According to ML-r2SCAN+rVV10 with HSE06 band edges, a Mn-for-B substitution in GaAl2Sc2BAs6 (space group P-1) (in the growth that favours it most) (remark: further charges may be stable) has a formation energy with Fermi level in mid gap of 0.64 eV.